Approximate values from a learned model for materials that may not exist

Au3 Si1 (No. 62); ML-r²SCAN; resistivity at 300 K: 31.7 μΩ cm
Mg4 Pt1 Sc5 (No. 123); ML-r²SCAN; bulk modulus: 60 GPa